Output of a DFT surrogate for materials that may not exist (not simulated directly):

formula; symmetry; case; method; E_form [eV]
CaPdF4; I4/mcm, No. 140; neutral Pd vacancy (V(Pd)), Pd-rich conditions; ML-r2SCAN; 2.56
Cu5SiAsS7; P21; neutral Si vacancy, Si-rich; ML-r2SCAN; 3.89
SnNbHg2; P63/mmc, No. 194; neutral Hg vacancy (V(Hg)), Hg-rich conditions; ML-r2SCAN; 0.38
Sn; P-421m; neutral Sn vacancy, Sn-rich; ML-r2SCAN; 1.63
WCr3C3N; P-6m2, No. 187; neutral N vacancy (V(N)), N-rich conditions; ML-r2SCAN; 2.39
Ca3RhAu6As4; Imm2; neutral Rh vacancy, Rh-rich; ML-r2SCAN; 0.64
Sc2GeSe; Cmcm, No. 63; neutral Ge vacancy (V(Ge)), Ge-rich conditions; ML-r2SCAN; 2.48
iron(II) fluoride (FeF2); P42/mnm, No. 136; neutral Fe vacancy (V(Fe)), Fe-rich conditions; ML-r2SCAN; 2.08
CrIrO4; Cmmm, No. 65; neutral O vacancy (V(O)), O-rich conditions; ML-r2SCAN; 3.66
AlCo10Si16Ni12Ir; P21/m, No. 11; neutral Co vacancy (V(Co)), Co-rich conditions; ML-r2SCAN; 0.48
molybdenum(VI) oxide (MoO3); P4/nmm, No. 129; neutral O vacancy (V(O)), O-rich conditions; ML-r2SCAN; 1.35
Fe3ZnSi2; P6/mmm, No. 191; neutral Fe vacancy (V(Fe)), Fe-rich conditions; ML-r2SCAN; 1.69
La2MoO6; C2/c, No. 15; neutral Mo vacancy (V(Mo)), Mo-rich conditions; ML-r2SCAN; 12.08
La3RhAu5; P-6m2, No. 187; neutral La vacancy (V(La)), La-rich conditions; ML-r2SCAN; 3.64
NiGe(BO3)2; C2/c, No. 15; neutral O vacancy (V(O)), O-rich conditions; ML-r²SCAN+U; 5.64
Sr2AlO4; I4/mmm, No. 139; neutral O vacancy (V(O)), O-rich conditions; ML-r2SCAN; -0.26